# Surrogate-model predictions for possibly hypothetical materials (not calculations)

[ML-r2SCAN+rVV10 with HSE06 band edges] La₃SbS₆ (Cmc2₁, #36), V_S defect, in the growth limit that most favours this defect (remark: further charges may be stable): formation energy (EF = Eg/2) = 1.73 eV
[ML-r2SCAN with HSE06 band edges] Cu2BeSiS4 (I-42m, no. 121), Ag replacing Be, in the growth that favours it most (remark: further charges may be stable): formation energy (EF = Eg/2) = -0.25 eV
[ML-r2SCAN+rVV10 with HSE06 band edges] InB3P4 (I-42m), B vacancy, in the growth that favours it most (remark: further charges may be stable): formation energy (EF = Eg/2) = 2.53 eV
[ML-r2SCAN with HSE06 band edges] radium chromium sulfide (Ra₃Cr₂S₆) (R-3c, #167), V_S defect, in the growth limit that most favours this defect (remark: further charges may be stable): formation energy (EF = Eg/2) = 0.92 eV
[ML-r2SCAN+rVV10 with HSE06 band edges] barium hafnium zirconium selenide (Ba₂Hf₅ZrSe₁₄) (P6₃mc, #186), V_Zr defect, in the growth limit that most favours this defect (remark: further charges may be stable): formation energy (EF = Eg/2) = 1.88 eV
[an ML model of the study of a defect (r2SCAN+rVV10, against HSE06's band edges)] diindium pentatelluride (Cc, #9), Agᵢ defect (remark: further charges may be stable): E_f(defect) at EF = (EV + EC)/2 for the most favorable chemical potentials = 0.60 eV
[ML-r2SCAN+rVV10 with HSE06 band edges] cadmium beryllium telluride (Cd₃BeTe₄) (P-43m, #215), Li_Cd defect, in the growth limit that most favours this defect (remark: further charges may be stable): formation energy (EF = Eg/2) = -0.11 eV
[ML-r2SCAN with HSE06 band edges] barium metasilicate (C2/c, #15), Al_Si defect, in the growth limit that most favours this defect (remark: further charges may be stable): formation energy (EF = Eg/2) = 0.28 eV